Formula	Method	Remark	Result
Al0.75Ga0.25As0.5625Sb0.4375/Ga0.4375In0.5625As heterostructure grown on InP(110)	ML-HSE06+SOC	this method failed a lab check	conduction band offset of In0.5625Ga0.4375As with respect to Al0.75Ga0.25As0.5625Sb0.4375 -0.97 eV
In0.6875Ga0.3125As0.4375P0.5625/GaP0.875As0.125 heterostructure grown on GaSb(001)	ML-HSE06+SOC	this method failed a lab check	conduction band offset of GaAs0.125P0.875 with respect to In0.6875Ga0.3125As0.4375P0.5625 0.09 eV
In0.5625Ga0.4375As0.5Sb0.5/CdS0.625Te0.375 on InAs0.375Sb0.625(110)	ML-HSE06+SOC	this method failed a lab check	conduction band offset of CdS0.625Te0.375 with respect to In0.5625Ga0.4375As0.5Sb0.5 0.30 eV
In0.5Ga0.5As0.6875Sb0.3125/In0.625Ga0.375As0.75Sb0.25 heterostructure grown on In0.125Al0.875Sb(001)	ML-HSE06+SOC	this method failed a lab check	conduction band offset of In0.625Ga0.375As0.75Sb0.25 with respect to In0.5Ga0.5As0.6875Sb0.3125 -0.08 eV
Ga0.8125Al0.1875Sb/In0.3125Al0.3125Ga0.375Sb heterostructure grown on GaSb(001)	ML-HSE06+SOC	this method failed a lab check	conduction band offset of In0.3125Al0.3125Ga0.375Sb with respect to Al0.1875Ga0.8125Sb 0.08 eV
In0.1875Ga0.8125As0.25P0.5625Sb0.1875/GaSb0.1875As0.8125 heterostructure grown on GaAs(001)	ML-HSE06+SOC	this method failed a lab check	conduction band offset of GaAs0.8125Sb0.1875 with respect to In0.1875Ga0.8125As0.25P0.5625Sb0.1875 -0.18 eV
Ga0.9375Al0.0625N/Zn0.6875Mg0.3125O heterostructure grown on GaN(0001)	ML-HSE06+SOC	this method failed a lab check	conduction band offset of Mg0.3125Zn0.6875O with respect to Al0.0625Ga0.9375N -0.02 eV
Ga0.5In0.5P/ZnTe0.3125Se0.6875 heterostructure grown on GaAs(110)	ML-HSE06+SOC	this method failed a lab check	conduction band offset of ZnSe0.6875Te0.3125 with respect to In0.5Ga0.5P 0.09 eV
In0.25Ga0.75As0.3125Sb0.6875/Al0.5625In0.4375As heterostructure grown on In0.625Al0.375As(001)	ML-HSE06+SOC	this method failed a lab check	conduction band offset of In0.4375Al0.5625As with respect to In0.25Ga0.75As0.3125Sb0.6875 0.12 eV
Ga0.625In0.375As/Ga0.375In0.625P heterostructure grown on Zn0.6875Cd0.3125Se(001)	ML-HSE06+SOC	this method failed a lab check	conduction band offset of In0.625Ga0.375P with respect to In0.375Ga0.625As 0.38 eV
Hg0.25Zn0.6875Cd0.0625S0.5Se0.5/Ga0.5Al0.5As heterostructure grown on InP(001)	ML-HSE06+SOC	this method failed a lab check	conduction band offset of Al0.5Ga0.5As with respect to Hg0.25Zn0.6875Cd0.0625S0.5Se0.5 0.66 eV
Hg0.625Cd0.375S0.125Te0.875/magnesium selenide heterostructure grown on CdS0.1875Te0.8125(110)	ML-HSE06+SOC	this method failed a lab check	conduction band offset of MgSe with respect to Hg0.625Cd0.375S0.125Te0.875 1.08 eV
gallium nitride/Al0.875In0.125N heterostructure grown on Al0.5625Ga0.4375N(0001)	ML-HSE06+SOC	this method failed a lab check	conduction band offset of In0.125Al0.875N with respect to GaN 0.60 eV
Al0.3125In0.6875As/Mg0.3125Cd0.6875Se heterostructure grown on GaAs(001)	ML-HSE06+SOC	this method failed a lab check	conduction band offset of Cd0.6875Mg0.3125Se with respect to In0.6875Al0.3125As -0.17 eV
In0.25Ga0.75As0.625Sb0.375/GaSb0.5625As0.4375 heterostructure grown on InP(001)	ML-HSE06+SOC	this method failed a lab check	conduction band offset of GaAs0.4375Sb0.5625 with respect to In0.25Ga0.75As0.625Sb0.375 0.24 eV
Al0.375Ga0.625As0.0625Sb0.9375/In0.1875Al0.8125As0.1875Sb0.8125 heterostructure grown on In0.25Al0.75Sb(001)	ML-HSE06+SOC	this method failed a lab check	conduction band offset of In0.1875Al0.8125As0.1875Sb0.8125 with respect to Al0.375Ga0.625As0.0625Sb0.9375 0.30 eV
gallium arsenide/Mg0.125Zn0.875S heterostructure grown on GaAs(001)	ML-HSE06+SOC	this method failed a lab check	conduction band offset of Zn0.875Mg0.125S with respect to GaAs 0.19 eV
Si0.75Ge0.21875Sn0.03125/Sn0.03125Ge0.96875 heterostructure grown on Si(001)	ML-HSE06+SOC	this method failed a lab check	conduction band offset of Ge0.96875Sn0.03125 with respect to Si0.75Ge0.21875Sn0.03125 0.30 eV
Al0.9375In0.0625As/ZnSe0.5625S0.4375 heterostructure grown on CdS0.5625Se0.4375(001)	ML-HSE06+SOC	this method failed a lab check	conduction band offset of ZnS0.4375Se0.5625 with respect to In0.0625Al0.9375As -0.21 eV
GaSb0.5As0.5/Zn0.25Cd0.125Mg0.625Se heterostructure grown on InAs0.25P0.75(001)	ML-HSE06+SOC	this method failed a lab check	conduction band offset of Zn0.25Cd0.125Mg0.625Se with respect to GaAs0.5Sb0.5 0.28 eV
In0.1875Al0.1875Ga0.625N/Ga0.4375Al0.5625N heterostructure grown on AlN(0001)	ML-HSE06+SOC	this method failed a lab check	conduction band offset of Al0.5625Ga0.4375N with respect to In0.1875Al0.1875Ga0.625N 1.08 eV
AlP0.75As0.25/germanium heterostructure grown on GaAs(001)	ML-HSE06+SOC	this method failed a lab check	conduction band offset of Ge with respect to AlAs0.25P0.75 0.34 eV
Ge/Zn0.5625Cd0.1875Mg0.25S0.3125Se0.6875 on GaAs(001)	ML-HSE06+SOC	this method failed a lab check	conduction band offset of Zn0.5625Cd0.1875Mg0.25S0.3125Se0.6875 with respect to Ge -0.01 eV
Ga0.5In0.5Sb/aluminum antimonide heterostructure grown on InAs(001)	ML-HSE06+SOC	this method failed a lab check	conduction band offset of AlSb with respect to In0.5Ga0.5Sb 0.50 eV
Zn0.25Mg0.75S0.1875Se0.8125/AlSb0.75As0.25 heterostructure grown on InAs(001)	ML-HSE06+SOC	this method failed a lab check	conduction band offset of AlAs0.25Sb0.75 with respect to Zn0.25Mg0.75S0.1875Se0.8125 0.33 eV
Zn0.5625Cd0.4375Se/InP on InAs(001)	ML-HSE06+SOC	this method failed a lab check	conduction band offset of InP with respect to Zn0.5625Cd0.4375Se -0.07 eV
gallium arsenide/AlSb0.8125As0.1875 heterostructure grown on InP(001)	ML-HSE06+SOC	this method failed a lab check	conduction band offset of AlAs0.1875Sb0.8125 with respect to GaAs 0.63 eV
In0.1875Al0.8125As0.4375P0.5625/gallium phosphide heterostructure grown on AlAs0.6875Sb0.3125(001)	ML-HSE06+SOC	this method failed a lab check	conduction band offset of GaP with respect to In0.1875Al0.8125As0.4375P0.5625 -0.13 eV
Ga0.5In0.5As/Ga0.25In0.75As heterostructure grown on In0.625Al0.375As(001)	ML-HSE06+SOC	this method failed a lab check	conduction band offset of In0.75Ga0.25As with respect to In0.5Ga0.5As -0.12 eV
Ga0.5Al0.5As/Al0.625In0.375Sb heterostructure grown on GaSb(001)	ML-HSE06+SOC	this method failed a lab check	conduction band offset of In0.375Al0.625Sb with respect to Al0.5Ga0.5As 0.76 eV
Zn0.375Mg0.625S0.9375Te0.0625/Al0.625In0.375P heterostructure grown on AlAs(001)	ML-HSE06+SOC	this method failed a lab check	conduction band offset of In0.375Al0.625P with respect to Zn0.375Mg0.625S0.9375Te0.0625 -0.23 eV
Al0.1875Ga0.8125As0.8125P0.1875/ZnS0.9375Te0.0625 on GaAs(001)	ML-HSE06+SOC	this method failed a lab check	conduction band offset of ZnS0.9375Te0.0625 with respect to Al0.1875Ga0.8125As0.8125P0.1875 -0.10 eV